# Estimates from a network trained on simulations (not first-principles results)

We ran ML-r2SCAN on CeMn7P2 (P4/mmm, #123) and found that its spin polarisation of current is -5 %.

We ran ML-HSE06 on TbCuAsTe (P4/nmm) (remark: 4f moments left out) and found that its largest atomic moment is 0.177 μB.

We ran ML-r2SCAN on Ge12Mn2Pt9ScV2Y4 (P4mm, #99) and found that its universal anisotropy index is 0.212.

When Ag5Dy3Lu2Sn5Te15 (Pnma, #62) is calculated with ML-r2SCAN+rVV10 shifted to the HSE06 gap, the efficiency of an ideal solar cell 0.5 μm thick by direct absorption is 21.8 %.